Machine-learning estimates, not calculations

crystal  symmetry  case  theory  remark  result
4H-SiC  P63mc  Al on Si's site next to Ru on Si's site  ML-predicted HSE06  -  pair binding energy ((Al$_{\mathrm{Si}}$-Ru$_{\mathrm{Si}}$)$^{-}$ formed from Al$_{\mathrm{Si}}^{-}$ + Ru$_{\mathrm{Si}}^{0}$, positive if bound) 0.15 eV
rutile GeO2  P42/mnm  Na on Ge's site next to W on Ge's site  surrogate HSE06  -  pair binding energy ((Na$_{\mathrm{Ge}}$-W$_{\mathrm{Ge}}$)$^{+}$ formed from Na$_{\mathrm{Ge}}^{-}$ + W$_{\mathrm{Ge}}^{2+}$, positive if bound) 1.52 eV
zinc-blende boron nitride  -  nearest-neighbor C$_{\mathrm{B}}$–Br$_{\mathrm{N}}$ pair  surrogate HSE06  -  pair binding energy (neutral defects, positive if bound) 2.64 eV
monoclinic hafnia  -  nearest-neighbor Mn$_{\mathrm{i}}$–N$_{\mathrm{O}}$ pair  ML-HSE06  -  pair binding energy ((N$_{\mathrm{O}}$-Mn$_{\mathrm{i}}$)$^{3+}$ formed from N$_{\mathrm{O}}^{0}$ + Mn$_{\mathrm{i}}^{3+}$, positive if bound) 1.87 eV
zinc-blende InP  F-43m  As on In's site next to P on In's site  ML-HSE06  shallow levels aren't counted  charge-state transition level (+/2+) under the CBM 0.41 eV
diamond cubic silicon  Fd$\bar{3}$m  nearest-neighbor Mn$_{\mathrm{i}}$–Ag$_{\mathrm{Si}}$ pair  estimated HSE06  shallow levels aren't counted  charge-state transition level (0/+) under the CBM 0.81 eV
w-aluminum nitride  -  nearest-neighbor Te$_{\mathrm{N}}$–Hf$_{\mathrm{Al}}$ pair  surrogate HSE06  shallow levels aren't counted  charge-state transition level (+/2+) referenced to the VBM 3.89 eV
cubic C (carbon)  Fd$\bar{3}$m  nearest-neighbor Mn$_{\mathrm{i}}$–Cu$_{\mathrm{i}}$ pair  ML-predicted HSE06  -  pair binding energy ((Cu$_{\mathrm{i}}$-Mn$_{\mathrm{i}}$)$^{0}$ formed from Cu$_{\mathrm{i}}^{0}$ + Mn$_{\mathrm{i}}^{0}$, positive if bound) 2.97 eV
zinc-blende ZnS  -  vanadium at an interstitial site next to a carbon-on-sulfur substitution  ML-predicted HSE06  -  pair binding energy ((C$_{\mathrm{S}}$-vanadium$_{\mathrm{i}}$)$^{2+}$ formed from C$_{\mathrm{S}}^{0}$ + vanadium$_{\mathrm{i}}^{2+}$, positive if bound) 1.18 eV
β-silicon nitride  -  nearest-neighbor Sr$_{\mathrm{Si}}$–Sr$_{\mathrm{Si}}$ pair  surrogate HSE06  shallow levels aren't counted  charge-state transition level (0/+) referenced to the VBM 0.56 eV
WSe2  P63/mmc  Ni migration by the interstitial mechanism, bulk 2H, charge +1  ML-r2SCAN  -  migration barrier 0.85 eV
wurtzite ZnO  P63mc  Mg on Zn's site next to N on O's site  ML-HSE06  shallow levels aren't counted  charge-state transition level (0/3+) under the CBM 2.08 eV
zinc-blende ZnSe  F$\bar{4}$3m  nearest-neighbor Sn$_{\mathrm{Zn}}$–O$_{\mathrm{Se}}$ pair  ML-HSE06  -  pair binding energy ((O$_{\mathrm{Se}}$-Sn$_{\mathrm{Zn}}$)$^{2+}$ formed from O$_{\mathrm{Se}}^{0}$ + Sn$_{\mathrm{Zn}}^{2+}$, positive if bound) 0.23 eV
wurtzite GaN  P63mc  B on Ga's site next to I on N's site  ML-estimated HSE06  -  pair binding energy ((B$_{\mathrm{Ga}}$-I$_{\mathrm{N}}$)$^{2+}$ formed from B$_{\mathrm{Ga}}^{0}$ + I$_{\mathrm{N}}^{2+}$, positive if bound) 1.28 eV
theta-aluminum oxide  -  nearest-neighbor C$_{\mathrm{i}}$–C$_{\mathrm{i}}$ pair  ML-estimated HSE06  shallow levels aren't counted  charge-state transition level (0/+) referenced to the VBM 2.68 eV
zinc-blende ZnTe  -  nearest-neighbor Be$_{\mathrm{i}}$–Sc$_{\mathrm{Zn}}$ pair  ML-HSE06  shallow levels aren't counted  charge-state transition level (+/3+) referenced to the VBM 0.92 eV